Surrogate-model predictions

We ran ML-hybrid DFT (HSE06) on migration of the Ga interstitial in zinc selenide (space group F-43m, no. 216) (zinc-blende, q = +3) and found that its migration barrier is 1.32 eV.

We ran ML-estimated DFT (r2SCAN) on migration of the As interstitial in zinc oxide (space group P63mc, no. 186) (wurtzite, q = -1) and found that its migration barrier is 1.04 eV.

When migration of the Y interstitial in silicon carbide (space group P63mc, no. 186) (4H, q = +3) is calculated with surrogate DFT (r2SCAN), the migration barrier is 2.7 eV.

We ran estimated hybrid DFT (HSE06) on migration of the Y interstitial in hafnium oxide (space group Pca21, no. 29) (polar orthorhombic, q = +3) and found that its migration barrier is 2.58 eV.

We ran ML-estimated hybrid DFT (HSE06) on v_Zr-mediated Zn_Zr diffusion in zirconia (space group P21/c, no. 14) (monoclinic, q = -6) and found that its migration barrier is 2.13 eV.

When F migration by the vacancy mechanism in GaP (space group F-43m) (zinc-blende, on P's site, paired with a vacancy of P, charge +1) is calculated with ML-estimated hybrid DFT (HSE06), the migration barrier is 2.71 eV.

When vanadium migration by the interstitial mechanism in GaSb (space group F-43m) (zinc-blende, charge +2) is calculated with ML-hybrid DFT (HSE06), the migration barrier is 1.27 eV.

When Cr migration by the interstitial mechanism in ZnTe (space group F-43m) (zinc-blende, charge +3) is calculated with ML-DFT (r2SCAN), the migration barrier is 1.12 eV.

We ran surrogate DFT (r2SCAN) on migration of the Ge interstitial in lithium tantalate (space group R3c, no. 161) (rhombohedral, q = 0) and found that its migration barrier is 0.86 eV.

We ran ML-estimated DFT (r2SCAN) on v_Si-mediated B_Si diffusion in silicon (space group Fd-3m, no. 227) (diamond-cubic, q = -2) and found that its migration barrier is 2.16 eV.

We ran estimated DFT (r2SCAN) on migration of the Bi interstitial in indium oxide (space group Ia-3, no. 206) (bixbyite, q = +3) and found that its migration barrier is 1.79 eV.

We ran ML-DFT (r2SCAN) on migration of the La interstitial in carbon (space group Fd-3m, no. 227) (diamond-cubic, q = +1) and found that its migration barrier is 3.12 eV.

We ran ML-predicted DFT (r2SCAN) on Br migration by the vacancy mechanism in Y3Al5O12 (space group Ia-3d) (garnet, on O's site, paired with a vacancy of O, charge +1) and found that its migration barrier is 3.7 eV.

We ran surrogate DFT (r2SCAN) on v_As-mediated C_As diffusion in aluminum arsenide (space group F-43m, no. 216) (zinc-blende, q = -2) and found that its migration barrier is 2.61 eV.

When migration of the Ni interstitial in zirconium silicate (space group I41/amd, no. 141) (zircon-type, q = +1) is calculated with estimated DFT (r2SCAN), the migration barrier is 0.37 eV.

We ran ML-DFT (r2SCAN) on migration of the Ga interstitial in alumina (space group R-3c, no. 167) (corundum, q = -1) and found that its migration barrier is 1.66 eV.

When migration of the Cu interstitial in indium phosphide (space group F-43m, no. 216) (zinc-blende, q = +2) is calculated with ML-predicted DFT (r2SCAN), the migration barrier is 0.71 eV.

When migration of the Cr interstitial in germanium dioxide (space group P3121, no. 152) (α-quartz, q = 0) is calculated with ML-DFT (r2SCAN), the migration barrier is 1.08 eV.

We ran ML-estimated hybrid DFT (HSE06) on migration of the Fe interstitial in lanthanum aluminate (space group R-3c, no. 167) (rhombohedral, q = 0) and found that its migration barrier is 1.29 eV.

When migration of the Ge interstitial in silicon nitride (space group P63/m, no. 176) (β-phase, q = +4) is calculated with estimated DFT (r2SCAN), the migration barrier is 0.35 eV.

When migration of the F interstitial in titanium dioxide (space group I41/amd, no. 141) (anatase, q = -1) is calculated with surrogate DFT (r2SCAN), the migration barrier is 0.58 eV.

We ran surrogate DFT (r2SCAN) on migration of the N interstitial in calcium fluoride (space group Fm-3m, no. 225) (fluorite-type, q = +3) and found that its migration barrier is 1.01 eV.

We ran ML-hybrid DFT (HSE06) on migration of the Pt interstitial in scandium oxide (space group Ia-3, no. 206) (bixbyite, q = +2) and found that its migration barrier is 1.95 eV.

When v_La-mediated Cu_La diffusion in lanthanum oxide (space group P-3m1, no. 164) (hexagonal, q = -4) is calculated with estimated DFT (r2SCAN), the migration barrier is 1.67 eV.

We ran ML-estimated DFT (r2SCAN) on migration of the vanadium interstitial in yttrium oxide (space group Ia-3, no. 206) (bixbyite, q = +3) and found that its migration barrier is 1.96 eV.

We ran surrogate hybrid DFT (HSE06) on migration of the Mo interstitial in beryllium oxide (space group P63mc, no. 186) (wurtzite, q = +1) and found that its migration barrier is 2.06 eV.

We ran estimated DFT (r2SCAN) on migration of the S interstitial in cuprous oxide (space group Pn-3m, no. 224) (cuprite, q = 0) and found that its migration barrier is 0.42 eV.

When v_W-mediated Mn_W diffusion in tungsten (space group Im-3m, no. 229) (bcc) is calculated with ML-predicted DFT (r2SCAN), the migration barrier is 1.96 eV.

When migration of the Ru interstitial in disilicon dinitride oxide (space group Cmc21, no. 36) (orthorhombic, q = +2) is calculated with estimated DFT (r2SCAN), the migration barrier is 0.88 eV.

When migration of the Ta interstitial in zinc sulfide (space group F-43m, no. 216) (zinc-blende, q = +3) is calculated with ML-hybrid DFT (HSE06), the migration barrier is 1.28 eV.